These calculated values have been blurred a little, so none is exact.

For Sc on Hf's site next to Sn on Hf's site in monoclinic HfO2 (P21/c), we find the approximate r2SCAN lowest energy found relative to the nearest pair (charge -1, 4.54 Å apart) to be about -0.30 eV.
Based on approximate r2SCAN, the lowest energy found relative to the nearest pair (charge +2, 3.61 Å apart) for a nearest-neighbor Ti(Si)–O(C) pair in 4H-carborundum is estimated at about 0.9 eV.
In approximate r2SCAN, the lowest energy found relative to the nearest pair (charge +2, 5.08 Å apart) associated with a nearest-neighbor Ge(In)–Ge(In) pair in c-diindium trioxide is about 0.31 eV.
We report the approximate r2SCAN lowest energy found relative to the nearest pair (charge +1, 4.56 Å apart) for a nearest-neighbor Sn(Zn)–Li(Zn) pair in zincite (zinc monoxide) as about 0.42 eV.
